Surrogate-model predictions

Calculations on Hf-site W next to the C interstitial in HfO2 (hafnium oxide) [Pca2_1, orthorhombic] with ML-hybrid DFT (HSE06) (remark: shallow levels aren't counted) yield a transition level above valence band (0/-1) of 3.75 eV.